ML estimates

LaFeBiN<sub>2</sub> (space group Cmce), La and N on each other's sites, charge: 0 by ML-r²SCAN+rVV10 => ΔE for site exchange of a nearby atom pair 7.51 eV
Ca2Mg12Ga5 (space group R-3m), (10-11) surface by ML-DFT-r2SCAN => E<sub>surf</sub> 0.72 J m⁻²
Zr<sub>3</sub>Be<sub>2</sub>ZnIn<sub>18</sub> (space group Pm) by ML-DFT-r2SCAN => ΔH<sub>f</sub> -0.12 eV/atom
Pd<sub>2</sub>Cu<sub>3</sub> (space group C2/m) by ML-DFT-r2SCAN => plasma frequency 5.91 eV
Rh2Pt2O7 (space group Fd-3m), at 300 K by ML-DFT-r2SCAN => isotopically pure lattice thermal conductivity 43 W/(m·K)
CaTi3In2 (space group Pbam), (101) surface by ML-DFT-r2SCAN => work function 3.47 eV
amorphous B66Na26Si8 oxide by ML-r²SCAN+rVV10 (remark: a learned potential made the glass) => material density 2.13 g/cm3
CrGaNi<sub>28</sub>Bi<sub>35</sub> (space group Pmn2<sub>1</sub>) by ML-r²SCAN+rVV10 => bulk modulus 84 GPa
Ag3Ta3OTe2F12 (space group Cmcm) by ML-r²SCANh => static dielectric constant 8.6
Ca<sub>8</sub>SeP<sub>5</sub> (space group I-4) by ML-DFT-r2SCAN => predicted band-gap energy 0.00 eV
amorphous Si73P20Al7 oxide by ML-r²SCAN with HSE06's shift (remark: a learned potential made the glass; this method failed a lab check) => predicted Tauc optical gap 7.68 eV
CaPtGe (101) (space group Pnma) by ML-RPBE => adsorption energy of atomic nitrogen at the GGA-RPBE level 0.55 eV